Estimates, from a fitted model

# ML-estimated band gap [eV]
Sr4Gd2WSe2O8: 2.24
GaSi3AgSe8: 2.52
Na3Ca6AlSi2O5: 1.44
AgAlS1Se1: 2.88
K2Gd1.6Tb0.4Sb2Se9: 1.24
Si4As3: 1.17
tetragonal Co0.97Mn0.03Nb2O6 [P42/mnm, no. 136]: 2.50
hexagonal Bi2B(PO4)3 [P63/m, no. 176]: 4.54